According to ML-r²SCAN, tetragonal Ac3La2Br5O5 in I-4m2 has an effective mass of holes in the a–b plane of 2.17 m0.
At the ML-r²SCAN level, trigonal Cs3KCr2O8 in P-3m1 shows an effective mass of holes in the a–b plane of 10.5 m0.
At the ML-r2SCAN+rVV10 level, tetragonal BiAg2GaS4 in I-42m shows an effective mass of holes in the a–b plane of 0.73 m0.
At the ML-r2SCAN+U level, LiLa3Co2O9 in P-3m1 shows an effective mass of holes in the a–b plane of 3.00 m0.
At the ML-r2SCAN+rVV10 level, tetragonal Cs4Ca3Br10 in I4/mmm shows an effective mass of holes in the a–b plane of 4.0 m0.
At the ML-r²SCAN level, rhombohedral RbCd4As3 in R-3m shows an effective mass of holes in the a–b plane of 0.312 m0.
According to ML-r2SCAN+rVV10, Rb5CoO2Se in P4/mmm has an effective mass of holes in the a–b plane of 16.2 m0.
At the ML-r²SCAN level, tetragonal ZnRuWO6 in P42nm shows an effective mass of holes in the a–b plane of 4.5 m0.
According to ML-r²SCAN, tetragonal NiMgPdF6 in P42nm has an effective mass of holes in the a–b plane of 7.5 m0.
At the ML-r²SCAN level, SrBeSiO4 in P4122 shows an effective mass of holes in the a–b plane of 3.9 m0.
According to ML-r²SCAN, Zr15V2W31O128 in R3 has an effective mass of holes in the a–b plane of 16.5 m0.
According to ML-r²SCAN, rhombohedral KNa(AsH4)2 in R-3m has an effective mass of holes in the a–b plane of 1.65 m0.